{"compound": "tetragonal Eu2Be2SnO7", "space_group": "P-42_1m", "method": "ML-r²SCAN shifted to the HSE06 gap", "long-wavelength birefringence": 0.042}
{"compound": "triclinic Zn6Ni3Sn3OF23", "space_group": "P-1", "method": "ML-r²SCAN+U shifted to the HSE06 gap", "long-wavelength birefringence": 0.085}
{"compound": "monoclinic Cs4Ag2Te3", "space_group": "Pm", "method": "ML-r²SCAN+rVV10 shifted to the HSE06 gap", "long-wavelength birefringence": 0.194}
{"compound": "monoclinic NH4Cu(HAsO4)(H2AsO4)", "space_group": "P2_1/c", "method": "ML-r²SCAN+rVV10 shifted to the HSE06 gap", "long-wavelength birefringence": 0.046}
{"compound": "rhombohedral KAgBa2Cl6", "space_group": "R3", "method": "ML-r²SCAN+rVV10 shifted to the HSE06 gap", "long-wavelength birefringence": 0.0107}
{"compound": "Rb8Ag4SbAs3", "space_group": "Cmcm", "method": "ML-r²SCAN+rVV10 shifted to the HSE06 gap", "long-wavelength birefringence": 0.37}
{"compound": "monoclinic ordered Hg0.5Cd0.5Te", "space_group": "Cm", "method": "ML-r²SCAN+rVV10 shifted to the HSE06 gap", "long-wavelength birefringence": 0.028}
{"compound": "rhombohedral LaIClF", "space_group": "R3m", "method": "ML-r²SCAN shifted to the HSE06 gap with spin–orbit coupling", "long-wavelength birefringence": 0.034}
{"compound": "orthorhombic Sr2CaCrN4", "space_group": "Pmmn", "method": "ML-r²SCAN shifted to the HSE06 gap", "long-wavelength birefringence": 0.087}
{"compound": "FeGa2SiO6", "space_group": "P4/mmm", "method": "ML-r²SCAN+U shifted to the HSE06 gap", "long-wavelength birefringence": 0.0203}
{"compound": "CsCuNpTe3", "space_group": "P21/m", "method": "ML-r²SCAN+rVV10 shifted to the HSE06 gap", "long-wavelength birefringence": 0.54}
{"compound": "monoclinic Ag2Al2SiO6", "space_group": "C2/m", "method": "ML-r²SCAN shifted to the HSE06 gap", "long-wavelength birefringence": 0.043}